Rough figures, taken from calculations and perturbed at random.

Q: What is the approximate HSE binding energy for Fermi level in the middle of the gap (energy released on pairing) for Sb on Sn's site next to a vacancy of O in rutile SnO2 (P42/mnm)? A: -0.80 eV.
For the indium-vacancy pair (In_Ga–Va_Ga) in monoclinic Ga₂O₃ (remark: In_Ga–v_Ga can rearrange into a lower defect; the host may rearrange around v_Ga(-2); v_Ga can rearrange into a lower defect), the binding energy for In_Ga⁰ + Va_Ga²⁻ → (In_Ga–Va_Ga)²⁻ (energy released on pairing) at the approximate HSE level of theory is about 0.4 eV.
This section concerns the chlorine-magnesium pair (Cl_O–Mg_Zr) in monoclinic ZrO₂ (P2₁/c), whose binding energy for Fermi level in the middle of the gap (energy released on pairing) in approximate HSE is about 1.55 eV.
The binding energy for Sc_Hf⁻ + Cuᵢ⁻ → (Sc_Hf–Cuᵢ)²⁻ (energy released on pairing) for Sc on Hf's site next to interstitial Cu in monoclinic HfO2 (P21/c), according to approximate r²SCAN, is about 0.7 eV.
In this work, the binding energy for O_C²⁺ + Hᵢ⁻ → (O_C–Hᵢ)⁺ (energy released on pairing) for the oxygen-hydrogen pair (O_C–Hᵢ) in 3C-SiC (F4̄3m) at the approximate HSE level is 1.58 eV.
For the nitrogen-niobium pair (N_Se–Nb_W) in 2H-WSe₂ (P6₃/mmc), the approximate HSE binding energy for N_Se⁰ + Nb_W⁻ → (N_Se–Nb_W)⁻ (energy released on pairing) is -0.07 eV.
Based on approximate HSE, the binding energy for Al_Si⁰ + Hᵢ⁺ → (Al_Si–Hᵢ)⁺ (energy released on pairing) for the aluminum-hydrogen pair (Al_Si–Hᵢ) in zircon-type ZrSiO₄ is estimated at about 0.07 eV.
The table lists the approximate HSE binding energy for Va_Ge⁰ + Oᵢ⁰ → (Va_Ge–Oᵢ)⁰ (energy released on pairing) for the vacancy-oxygen pair (Va_Ge–Oᵢ) in diamond-cubic Ge (Fd3̄m) as 1.35 eV.
We report the approximate HSE binding energy for C_N⁻ + Fᵢ⁻ → (C_N–Fᵢ)²⁻ (energy released on pairing) for the carbon-fluorine pair (C_N–Fᵢ) in wurtzite GaN (P6₃mc) (remark: C_N–F_i can rearrange into a lower defect; F_i can rearrange into a lower defect) as about -0.38 eV.
In the case of the germanium-tin pair (Ge_Si–Sn_Si) in α-quartz SiO₂ (remark: the host may rearrange around Ge_Si–Sn_Si(-2); a lower state of Ge_Si–Sn_Si(-2) may be missing), the binding energy for Fermi level at the conduction band minimum (energy released on pairing) from approximate HSE is about 0.65 eV.
The approximate r²SCAN result for the binding energy for Sc_Mg⁺ + Va_Mg⁰ → (Sc_Mg–Va_Mg)⁺ (energy released on pairing) of the scandium-vacancy pair (Sc_Mg–Va_Mg) in periclase (MgO) is 0.66 eV.
The approximate r²SCAN functional places the binding energy for C_N⁺ + Li_Al⁺ → (C_N–Li_Al)²⁺ (energy released on pairing) for the carbon-lithium pair (C_N–Li_Al) in wurtzite AlN (P6₃mc) (remark: C_N–Li_Al(+2) has rearranged away from the named sites; C_N–Li_Al can rearrange into a lower defect) at about 3.26 eV.
In the approximate HSE description of the carbon-scandium pair (C_N–Sc_Al) in 2H-AlN, the binding energy for C_N⁰ + Sc_Al⁰ → (C_N–Sc_Al)⁰ (energy released on pairing) is about 0.5 eV.
Applied to the sulfur-copper pair (S_O–Cuᵢ) in baddeleyite-type HfO₂ (remark: a level of S_O–Cu_i may be missing), approximate HSE gives the binding energy for S_O⁰ + Cuᵢ²⁺ → (S_O–Cuᵢ)²⁺ (energy released on pairing) as about 0.4 eV.
The binding energy for Fermi level at the valence band maximum (energy released on pairing) that approximate HSE assigns to the carbon-gallium pair (C_As–Ga_As) in ZB GaAs is about 0.51 eV.
We report the approximate HSE binding energy for Fermi level in the middle of the gap (energy released on pairing) for Cd on Ga's site next to Mn on Ga's site in wurtzite GaN (P63mc) as 0.19 eV.
Result for a boron–nitrogen divacancy (Va_B–Va_N) in cubic BN (remark: v_N can rearrange into a lower defect), approximate r²SCAN level, binding energy for Va_B⁻ + Va_N⁺ → (Va_B–Va_N)⁰ (energy released on pairing): about 2.6 eV.
